Task: estimate the ML-r2SCAN with HSE06 band edges result for an InBi/c-BN(110) Schottky junction (remark: this method failed a lab check).
Answer: Schottky barrier height for electrons 2.3 eV

Task: estimate the ML-r2SCAN with HSE06 band edges result for IrSi on 3C-SiC(001) (remark: this method failed a lab check).
Answer: Schottky barrier height for electrons 0.6 eV

Q: What does ML-r2SCAN with HSE06 band edges give for Cr3Si on GaN(10-10) (remark: this method failed a lab check)?
A: The Schottky barrier height for electrons is 0.9 eV.

Task: estimate the ML-r2SCAN with HSE06 band edges result for a TiAl₂/InAlAs₂(001) Schottky junction (remark: this method failed a lab check).
Answer: Schottky barrier height for electrons 0.4 eV

Q: What does ML-r2SCAN with HSE06 band edges give for a MgAu/Ga₂AsSb(001) Schottky junction (remark: this method failed a lab check)?
A: The Schottky barrier height for electrons is 0.1 eV.

Task: estimate the ML-r2SCAN with HSE06 band edges result for a ZrGe₂/Ge(111) Schottky junction (remark: this method failed a lab check).
Answer: Schottky barrier height for electrons 0.5 eV

Task: estimate the ML-r2SCAN with HSE06 band edges result for a VCoSi/AlGaN₂(101̄0) Schottky junction (remark: this method failed a lab check).
Answer: Schottky barrier height for electrons 1.7 eV

Task: estimate the ML-r2SCAN with HSE06 band edges result for HfSi2 on AlGaN2(0001) (remark: this method failed a lab check).
Answer: Schottky barrier height for electrons 0.9 eV

Q: What does ML-r2SCAN with HSE06 band edges give for a Rh₂Si/ZnO(101̄0) Schottky junction (remark: this method failed a lab check)?
A: The Schottky barrier height for electrons is -0.1 eV.

Q: What does ML-r2SCAN with HSE06 band edges give for a Hf₅Si₃/Si(110) Schottky junction, with Se segregation (remark: this method failed a lab check)?
A: The Schottky barrier height for electrons is 0.3 eV.

Q: What does ML-r2SCAN with HSE06 band edges give for an Au₃Cu/Si(001) Schottky junction (remark: this method failed a lab check)?
A: The Schottky barrier height for electrons is 0.6 eV.

Task: estimate the ML-r2SCAN with HSE06 band edges result for V5Si3 on AlN(0001) (remark: this method failed a lab check).
Answer: Schottky barrier height for electrons 2.4 eV

Task: estimate the ML-r2SCAN with HSE06 band edges result for TiRe on Cd2SeTe(110) (remark: this method failed a lab check).
Answer: Schottky barrier height for electrons -0.3 eV

Q: What does ML-r2SCAN with HSE06 band edges give for RhSb on SiGe(001) (remark: this method failed a lab check)?
A: The Schottky barrier height for electrons is 0.8 eV.

Task: estimate the ML-r2SCAN with HSE06 band edges result for a LaIr₅/AlGaSb₂(001) Schottky junction (remark: this method failed a lab check).
Answer: Schottky barrier height for electrons 0.4 eV

Task: estimate the ML-r2SCAN with HSE06 band edges result for a CoSi/AlGaN₂(0001) Schottky junction (remark: this method failed a lab check).
Answer: Schottky barrier height for electrons 1.7 eV

Task: estimate the ML-r2SCAN with HSE06 band edges result for a GdB₂/6H-SiC(0001̄) Schottky junction (remark: this method failed a lab check; 4f levels left out).
Answer: Schottky barrier height for electrons 2.1 eV

Q: What does ML-r2SCAN with HSE06 band edges give for a PdSn/3C-SiC(001) Schottky junction (remark: this method failed a lab check)?
A: The Schottky barrier height for electrons is 0.7 eV.

Q: What does ML-r2SCAN with HSE06 band edges give for a Ta₅Si₃/O-terminated diamond(111) Schottky junction (remark: this method failed a lab check)?
A: The Schottky barrier height for electrons is 3.3 eV.

Q: What does ML-r2SCAN with HSE06 band edges give for a CuS₂/Ga₂AsSb(001) Schottky junction (remark: this method failed a lab check)?
A: The Schottky barrier height for electrons is 0.1 eV.

Task: estimate the ML-r2SCAN with HSE06 band edges result for a Sc₃Si₅/AlN(101̄0) Schottky junction (remark: this method failed a lab check).
Answer: Schottky barrier height for electrons 2.3 eV

Task: estimate the ML-r2SCAN with HSE06 band edges result for Sr5Si3 on CdTe(001) (remark: this method failed a lab check).
Answer: Schottky barrier height for electrons -0.1 eV

Q: What does ML-r2SCAN with HSE06 band edges give for CoAl on 3C-SiC(001) (remark: this method failed a lab check)?
A: The Schottky barrier height for electrons is 0.5 eV.

Task: estimate the ML-r2SCAN with HSE06 band edges result for a Ni₅Ga₃/InGaP₂(001) Schottky junction (remark: this method failed a lab check).
Answer: Schottky barrier height for electrons 0.9 eV